{"compound": "InOs/a-HfO2 interface", "method": "ML-r2SCAN meta-GGA", "remark": "a learned potential made the glass; this method failed a lab check", "effective work function [eV]": 3.95}
{"compound": "CuAl3PN5", "space_group": "P-421m", "method": "ML-HSE06 hybrid DFT", "estimated band gap [eV]": 2.94}